Within ML-r2SCAN, K3Se2Te2V (110) (space group #35) is found to have a surface energy per unit area of 0.18 J/m2.